Estimates from a network trained on simulations for materials that may not exist (not first-principles results)

P solute in Mo at 550 K by ML-r²SCAN → free energy of segregation to grain boundaries -1.8 eV
YScTe (space group P4/nmm, tetragonal) by ML-r2SCAN+rVV10 → formation energy -1.1 eV per atom